Estimated by a model fitted to DFT

1. 4H-silicon carbide, Be substituting for C neighboring Ge substituting for Si: ML-DFT-HSE06 (remark: shallow levels aren't counted) transition level above valence band (-1/-2) 1.66 eV
2. HfO2 (P21/c), P migration by the interstitial mechanism, monoclinic, charge +3: ML-predicted DFT-r2SCAN migration barrier 2.55 eV
3. gallium nitride (GaN), Mo substituting for Ga neighboring P substituting for Ga: ML-DFT-HSE06 (remark: shallow levels aren't counted) transition level above valence band (+1/0) 3 eV